## Cu3Si2 (R-3m), (01-18) surface
ML-r2SCAN meta-GGA results
E_surf: 0.89 J m⁻²